Surrogate-model predictions

| compound | functional | remark | result |
|---|---|---|---|
| ZnRh2O4 (111) with a Ti2InN (0001) overlayer | surrogate r2SCAN+rVV10 | this method failed a lab check: work of separation | interface separation energy 4.04 J/m² |
| PbTe (111) with a TeO2 (100) overlayer | surrogate r2SCAN+rVV10 | - | interface separation energy 0.8 J/m² |
| MgAl2O4 (100) with an AgAlS2 (101) overlayer | surrogate r2SCAN+rVV10 | - | interface separation energy 1.98 J/m² |
| cubic La (111) with a Ho (10-11) overlayer | surrogate r2SCAN+rVV10 | - | interface separation energy 1.96 J/m² |
| NbPd3 (101) with a Ni2B (211) overlayer | surrogate r2SCAN+rVV10 | - | interface separation energy 4.64 J/m² |
| interface between Co (0001) and Li3PO4 (010) | surrogate r2SCAN+rVV10 | this method failed a lab check: a work of adhesion's change between two substrates | work of interfacial separation per unit area 0.69 J/m² |
| RuO2 (101) with an Au (110) overlayer | surrogate r2SCAN+rVV10 | - | interface separation energy 1.13 J/m² |
| Pt(111) on LiCl(001) (rock salt structure) | surrogate r2SCAN+rVV10 | this method failed a lab check: a work of adhesion's change between two substrates | work of interfacial separation per unit area 0.57 J/m² |
| Co2FeAl (111) with a Nb5Te4 (100) overlayer | surrogate r2SCAN+rVV10 | - | interface separation energy 1.97 J/m² |
| Fm-3m LaMg3(110) on Fm-3m NbC(100) | surrogate r2SCAN+rVV10 | - | interface separation energy 1.98 J/m² |
| Sc4C3 (110) with a NiAl (110) overlayer | surrogate r2SCAN+rVV10 | this method failed a lab check: work of separation | interface separation energy 1.79 J/m² |
| Pnma IrSi(010) on Fm-3m CoSi2(111) | surrogate r2SCAN+rVV10 | - | interface separation energy 3.09 J/m² |
| P6/mmm YSi2(10-10) on Pm-3m Cu3Au(110) | surrogate r2SCAN+rVV10 | - | interface separation energy 2.74 J/m² |
| Pm (0001) with a Ta2Si (112) overlayer | surrogate r2SCAN+rVV10 | - | interface separation energy 3.13 J/m² |
| Fd-3m PrMg2(111) on Pm-3m RuAl(110) | surrogate r2SCAN+rVV10 | - | interface separation energy 3.15 J/m² |
| AlInN2 (100) [wurtzite (11-20)] with a W2B (001) overlayer | surrogate r2SCAN+rVV10 | this method failed a lab check: work of separation | interface separation energy 3.74 J/m² |